{"compound": "Mg2Rh2Ga", "space_group": "C2/c", "method": "ML-r2SCAN", "estimated electronic band gap [eV]": 0.00}
{"compound": "TaNi2/Ga2AsP (001) metal-semiconductor junction", "method": "ML-r²SCAN with HSE06 band edges", "remark": "this method failed a lab check", "n-type Schottky barrier [eV]": 1.05}
{"compound": "Bi2Co3S2", "space_group": "C2/m, no. 12", "system": "(001) surface", "method": "ML-BEEF-vdW, on RPBE's structures", "adsorption energy ΔE_H calculated with the BEEF-vdW functional [eV]": 0.42}
{"compound": "CaBi2ZrS6", "space_group": "P21/m", "method": "ML-r2SCAN", "electron band mass [m₀]": 0.80}
{"compound": "Cd0.5625Hg0.4375S/Al0.875In0.125As interface grown on InP(001)", "method": "ML-HSE06 with spin–orbit coupling", "remark": "this method failed a lab check", "conduction-band offset (In0.125Al0.875As minus Hg0.4375Cd0.5625S) [eV]": 1.15}
{"compound": "a-TiO1.71N0.19/single-layer MoS2", "method": "ML-r²SCAN with hybrid band edges", "remark": "a learned potential made the glass; this method failed a lab check", "conduction-band offset (Ti1O1.71N0.19 minus MoS2) [eV]": 0.34}
{"compound": "Rb2CaAu4", "space_group": "F-43m", "method": "ML-r2SCAN", "K0 [GPa]": 29.6}
{"compound": "CuS2Y", "space_group": "P-42_1m, no. 113", "system": "interstitial sulfur, in the growth that favours it most", "method": "ML-r²SCAN with HSE06 band edges", "remark": "further charges may be stable", "defect formation energy E^f for a mid-gap Fermi level [eV]": 1.37}